amorphous Hf42Ti35La16Al7 oxide | ML-r2SCAN with HSE06's shift (remark: a learned potential made the glass; this method failed a lab check) | estimated Tauc gap 4.4 eV
amorphous Fe55Ta21Mo15Al9 | ML-DFT (r2SCAN) (remark: a learned potential made the glass) | mass density (ρ) 10.2 g cm⁻³
Na4Ge2Te5 (space group P-1), neutral vacant Na site (VNa), under sodium-rich conditions | ML-r2SCAN+rVV10 | energy of formation 2.7 eV
a-Al2O3–Lu2O3 (57 mol% Al2O3, 43 mol% Lu2O3) | ML-r2SCAN+rVV10 (remark: a learned potential made the glass) | elastic modulus (E) 129 GPa
InGa2S3 (space group Pnnm), 300 K | ML-r2SCAN+rVV10 | lattice contribution to thermal conductivity in the isotopically pure limit 7 W m-1 K-1
Y5AsS4 (space group Immm) | ML-r2SCAN+rVV10 | modulus of elasticity in shear 54 GPa
CaSe (space group Fm-3m), Mg on Ca's site, in the growth that favours it most | ML-r2SCAN+rVV10 with HSE06 band edges (remark: further charges may be stable) | formation energy for E_F in the middle of the band gap 0.3 eV
Cu(001) on Si2N2O(010) (sinoite structure) | ML-r2SCAN+rVV10 with HSE06 band edges | electron injection barrier 4.2 eV